* La2Li2Se3S [C2]: ML-hybrid DFT (HSE06) estimated E_g 2.4 eV
* C28H20F4O10 [P-1]: ML-hybrid DFT (HSE06) estimated E_g 3.7 eV
* ZrK2Rb2Po4 [C2/c]: ML-hybrid DFT (HSE06) estimated E_g 2.3 eV
* Nb3Sr3N7 [P2/c]: ML-GW (G0W0@r2SCAN) estimated E_g 3.0 eV
* TiMnLi2Se4 [P2/m]: ML-hybrid DFT (HSE06) estimated E_g 0.0 eV
* RbHgTe [P61]: ML-hybrid DFT (HSE06) estimated E_g 1.1 eV
* KLiCuPO4 [P1]: ML-hybrid DFT (HSE06) estimated E_g 4.2 eV
* SnSO4F2 [Pbcn]: ML-hybrid DFT (HSE06) estimated E_g 5.2 eV
* SnGaKS4 [Pna2_1]: ML-G0W0 with spin-orbit coupling estimated E_g 4.0 eV
* ZrSeO4 [P2_1/c]: ML-hybrid DFT (HSE06) estimated E_g 5.1 eV
* La3Au2Bi2 [Immm]: ML-HSE06 with spin-orbit coupling estimated E_g 0.0 eV
* Ba2CoRuO6 [I4/mmm]: ML-hybrid DFT (HSE06) estimated E_g 1.9 eV